Learned estimates of DFT results for materials that may not exist

[ML-DFT-r2SCAN] Cr2Ru5 (010) (C2/c, monoclinic): work function = 4.6 eV
[ML-r2SCAN+rVV10] amorphous TiO0.94N0.71 (remark: a learned potential made the glass): density = 4.2 g/cm³
[ML-DFT-r2SCAN] Ba4SF6 (P42/nmc, tetragonal): shear modulus = 22 GPa
[ML-r2SCAN+rVV10] In2SbTe2As2S3 (P1, triclinic): mean electron mass = 0.7 m_e